Within ML-DFT (r2SCAN), TlNbO4 (I41/a) is found to have an average energy of the polar longitudinal-optic modes of 50.5 meV. Na2LiYCl6 (Fm-3m) was studied in ML-r2SCAN+rVV10 and r2SCAN, where its average energy of the polar longitudinal-optic modes equals 30.4 meV. Within ML-r2SCAN+rVV10 and r2SCAN, Na3GaSe3 (P21/c) is found to have an average energy of the polar longitudinal-optic modes of 23.5 meV. CuZn2BS4 (I-42m) was studied in ML-r2SCAN+rVV10 and r2SCAN, where its average energy of the polar longitudinal-optic modes equals 45.5 meV. SrZn3ScAlO7 (P63mc) was studied in ML-DFT (r2SCAN), where its average energy of the polar longitudinal-optic modes equals 56.8 meV. Within ML-DFT (r2SCAN), PbAu2F8 (I422) is found to have an average energy of the polar longitudinal-optic modes of 24.5 meV. Within ML-DFT (r2SCAN), Dy3Al5B6O21 (P-1) is found to have an average energy of the polar longitudinal-optic modes of 70.2 meV. Within ML-DFT (r2SCAN), ScAsO3 (R3m) is found to have an average energy of the polar longitudinal-optic modes of 77.8 meV.